melt-quenched amorphous Al20.7P10.2Si4.2O64.9 / ML-r²SCAN+rVV10 (remark: a learned potential made the glass) / elastic modulus (E) 90 GPa
melt-quenched amorphous Ti20.6Al12.1Mg4O63.3 / ML-r²SCAN+rVV10 (remark: a learned potential made the glass) / elastic modulus (E) 134 GPa
amorphous Ge29Si24Ga25Ti22 oxide / ML-r²SCAN+rVV10 (remark: a learned potential made the glass) / elastic modulus (E) 66 GPa
amorphous Mo73Ni14B13 / ML-r2SCAN meta-GGA (remark: a learned potential made the glass; the modulus is about 15% above a fully relaxed glass's) / elastic modulus (E) 189 GPa
melt-quenched amorphous Sn24Ga8.9Zn2.9O64.2 / ML-r²SCAN+rVV10 (remark: a learned potential made the glass) / elastic modulus (E) 128 GPa
amorphous Se68Zr32 oxynitride with 62% N / ML-r²SCAN+rVV10 (remark: a learned potential made the glass) / elastic modulus (E) 59 GPa
melt-quenched amorphous Ga14.3Si12.4Lu10.9O62.5 / ML-r²SCAN+rVV10 (remark: a learned potential made the glass) / elastic modulus (E) 91 GPa
melt-quenched amorphous Si–B–O–N (27.2 at.% Si, 9.1 at.% B, 55.5 at.% O and 8.3 at.% N) / ML-r²SCAN+rVV10 (remark: a learned potential made the glass) / elastic modulus (E) 68 GPa
melt-quenched amorphous Hf–Y–O–N (22.5 at.% Hf, 15.7 at.% Y, 48.2 at.% O and 13.6 at.% N) / ML-r²SCAN+rVV10 (remark: a learned potential made the glass) / elastic modulus (E) 134 GPa
melt-quenched amorphous Al23.2B16.8O60 / ML-r²SCAN+rVV10 (remark: a learned potential made the glass) / elastic modulus (E) 104 GPa
melt-quenched amorphous W–Si–O–N (17.2 at.% W, 14.1 at.% Si, 46.7 at.% O and 22 at.% N) / ML-r²SCAN+rVV10 (remark: a learned potential made the glass) / elastic modulus (E) 93 GPa
melt-quenched amorphous AgGeTeSe (atomic ratio Ag:Ge:Te:Se = 3:11:62:24) / ML-r²SCAN+rVV10 (remark: a learned potential made the glass) / elastic modulus (E) 19.7 GPa
amorphous 65.3TiO₂·22.1SrO·5.3Al₂O₃·7.4ZrO₂ / ML-r²SCAN+rVV10 (remark: a learned potential made the glass) / elastic modulus (E) 101 GPa
melt-quenched amorphous SiN:H (42 at.% Si, 48 at.% N and 10 at.% H, density 2.512 g/cm³) / ML-r²SCAN+rVV10 (remark: a learned potential made the glass) / elastic modulus (E) 180 GPa
melt-quenched amorphous BSe (atomic ratio B:Se = 8:92) / ML-r²SCAN+rVV10 (remark: a learned potential made the glass) / elastic modulus (E) 12.2 GPa
melt-quenched amorphous La29.8Mg10.6Zn2.1O57.4 / ML-r²SCAN+rVV10 (remark: a learned potential made the glass) / elastic modulus (E) 83 GPa
melt-quenched amorphous Al17.2Si16.5P2.2O64.2 / ML-r²SCAN+rVV10 (remark: a learned potential made the glass) / elastic modulus (E) 87 GPa
melt-quenched amorphous Sc26.8Sr16.5O56.7 / ML-r²SCAN+rVV10 (remark: a learned potential made the glass) / elastic modulus (E) 90 GPa
melt-quenched amorphous In26.4Sn8.3Zr3O62.3 / ML-r²SCAN+rVV10 (remark: a learned potential made the glass) / elastic modulus (E) 114 GPa
melt-quenched amorphous CrAlN (atomic ratio Cr:Al:N = 88:6:6) / ML-r2SCAN meta-GGA (remark: a learned potential made the glass; the modulus is about 15% above a fully relaxed glass's) / elastic modulus (E) 128 GPa
amorphous Co53Al32Ca15 oxide / ML-r²SCAN+rVV10 (remark: a learned potential made the glass) / elastic modulus (E) 103 GPa
melt-quenched amorphous P25.1Ta3.4O71.4 / ML-r²SCAN+rVV10 (remark: a learned potential made the glass) / elastic modulus (E) 61 GPa
melt-quenched amorphous GePTe (atomic ratio Ge:P:Te = 13:6:81) / ML-r²SCAN+rVV10 (remark: a learned potential made the glass) / elastic modulus (E) 19.5 GPa
amorphous Sb29As30Hf9In32 / ML-r²SCAN+rVV10 (remark: a learned potential made the glass) / elastic modulus (E) 45.5 GPa
melt-quenched amorphous Hf–Mg–Zr–Zn–O–N (24.4 at.% Hf, 6 at.% Mg, 4.1 at.% Zr, 3 at.% Zn, 55.6 at.% O and 6.9 at.% N) / ML-r²SCAN+rVV10 (remark: a learned potential made the glass) / elastic modulus (E) 145 GPa
melt-quenched amorphous Hf–Ta–O–N (18.8 at.% Hf, 16 at.% Ta, 39.7 at.% O and 25.4 at.% N) / ML-r²SCAN+rVV10 (remark: a learned potential made the glass) / elastic modulus (E) 154 GPa
melt-quenched amorphous Si22.7Hf5.7Zr5O66.7 / ML-r²SCAN+rVV10 (remark: a learned potential made the glass) / elastic modulus (E) 74 GPa
melt-quenched amorphous Hf–Mg–Al–O–N (21.4 at.% Hf, 11.3 at.% Mg, 10.9 at.% Al, 28.2 at.% O and 28.2 at.% N) / ML-r²SCAN+rVV10 (remark: a learned potential made the glass) / elastic modulus (E) 156 GPa
a-FeHfB (atomic ratio Fe:Hf:B = 53:16:31) / ML-r2SCAN meta-GGA (remark: a learned potential made the glass; the modulus is about 15% above a fully relaxed glass's) / elastic modulus (E) 180 GPa
amorphous H32W34Fe15N19 at 2.721 g/cm³ / ML-r²SCAN+rVV10 (remark: a learned potential made the glass) / elastic modulus (E) 294 GPa
amorphous Nb64Y25Al11 oxide / ML-r²SCAN+rVV10 (remark: a learned potential made the glass) / elastic modulus (E) 88 GPa
melt-quenched amorphous Al30.3Ti6.1Hf1.9O61.6 / ML-r²SCAN+rVV10 (remark: a learned potential made the glass) / elastic modulus (E) 158 GPa